Throughout this document, values are a machine-learned model's estimates of what the named functional would produce, not calculations or measurements. Some random noise has been added.

For the relaxed adhesion energy (work per area to split the interface, minimized over which surface keeps the impurity) of the Cu(111)/La2SiO5(100) (X1 oxyorthosilicate structure) interface after the addition of B at 2.9 atoms per nm² (remark: not checked against measurements), ML-estimated r2SCAN yields 0.9 J/m².
For a system consisting of one Al atom in place of a host Zr atom as a nearest neighbour of the Si monovacancy in ZrSiO4, the ML-estimated HSE06 binding energy (cost of moving the two defects far apart, all species neutral) is 1.2 eV.
With ML-estimated r2SCAN, the film-substrate work of separation (including relaxation, with the impurity remaining on the surface where it is more stable) for Os(0001) on ZrO2(101) (tetragonal zirconia structure) with 2.2 H atoms per square nanometre trapped beneath the film (remark: not checked against measurements) is 1.1 J/m2.
Applied to substitutional As on the Ge site at the interface of Ge(110) with an overlayer of V3Ge (relaxed from COD 1538974) (remark: an idealized interface), ML-estimated r2SCAN gives the segregation energy (energy change on moving the dopant from inside the semiconductor to its most stable interface site) as about -1.7 eV.
For a layer of Ir(111) on a substrate of RuB2(110) (ruthenium diboride structure) with 1.1e15 F atoms per square centimetre sandwiched between them (remark: not checked against measurements), the separation energy per unit area (after relaxation, impurity kept on the side that minimizes the energy) at the ML-estimated r2SCAN level of theory is about 0.21 J/m².
Modelling a vacancy on the Ga sublattice directly beside O on the As sublattice in In0.5Ga0.5As, with In and Ga in alternate (001) planes (the real alloy is mostly random) with ML-estimated HSE06, one finds that the binding energy (drop in energy from two distant neutral defects to one neutral pair) is 1.90 eV.
This section concerns Ga at a site normally held by Ge at the interface that Ge(001) forms with HfSn (remark: an idealized interface), whose segregation energy (best interface site versus semiconductor bulk, negative values favour pile-up) in ML-estimated r2SCAN is -0.6 eV.
System: a single Be atom replacing Si at the Pb (fcc)/Si(110) interface (remark: an idealized interface); functional: ML-estimated r2SCAN; segregation energy per dopant atom: -1.3 eV.
